Estimates for ideal, clean interfaces

[ML-predicted r2SCAN+rVV10] Hf3Ge2 (100) covered by Fe2B (001): separation work = 4.1 J/m^2
[ML-predicted r2SCAN+rVV10] BeTe (100) covered by Ba2Nb5O9 (001) (remark: this method failed a lab check: work of separation): separation work = 1.9 J/m^2
[ML-predicted r2SCAN+rVV10] CsICl2 (01-12) covered by Cu2SnTe3 (010) (remark: this method failed a lab check: work of separation): separation work = 0.3 J/m^2
[ML-predicted r2SCAN+rVV10] SrNbO3 (010) covered by Pt (111): separation work = 3.2 J/m^2